Note: every value here is a machine-learned estimate of the named method's result; none was calculated or measured. Some random noise has been added.

When interstitial Pd next to interstitial Zn in C-type yttria is treated with ML-HSE06, the binding energy (positive if they attract) (between neutral defects) is 1.65 eV.
Going by ML-HSE06, the binding energy (positive if they attract) (between neutral defects) for a Sb-for-Sn substitution next to a Zn interstitial defect (Sb<sub>Sn</sub>–Zn<sub>i</sub>) in α-tin monoxide (P4/nmm) should be 0.05 eV.
In the ML-r2SCAN description of one Zr atom in an interstitial position at the interface between Rh$_{2}$Ge and SiGe (100) (remark: an idealized interface), the solute segregation energy (energy with the dopant at its preferred interface site less that with it in the semiconductor) is about -2.3 eV.
In the ML-r2SCAN+rVV10 description of nickel (111)/tin dioxide (110) with Al at a coverage of 1/3 ML between film and substrate (remark: this method failed a lab check: a work of adhesion's change between two substrates), the relaxed work of separation is about 2.5 J m⁻².
For a system consisting of a substitutional Fe impurity at the Ge site paired with a substitutional Mn impurity at the Si site (FeGe–MnSi) in zinc-blende SiGe (F-43m, chemically ordered alloy), the ML-HSE06 E_bind (energy released on pairing) for neutral pair from neutral constituents is 1.49 eV.
Applied to a film of rhodium (111) on lithium gallate (010) with B at a coverage of 2/3 ML at the interface (remark: not checked against measurements), ML-r2SCAN gives the relaxed interfacial work of separation as 2.4 J m⁻².
Evaluating the E_bind (neutral pair from neutral constituents, positive if bound) for the (O_P + Li_i) complex in zinc-blende gallium monophosphide (F-43m) with ML-HSE06 gives 0.7 eV.
In the ML-HSE06 description of the Y-Mn pair (Y_Ge–Mn_i) in α-germanium, the association energy (neutral pair from neutral constituents, positive if bound) is 1.91 eV.
